Machine-learning estimates, not calculations

* zinc-blende GaAs, Cl on As's site next to Si on Ga's site: ML-estimated HSE06 (remark: shallow levels aren't counted) transition level above valence band (+1/-1) 1.23 eV
* monoclinic HfO2, Nb_Hf substitution next to substitutional Nb on the Hf sublattice: estimated HSE06 (remark: shallow levels aren't counted) transition level for +2/+1 relative to the VBM 3.51 eV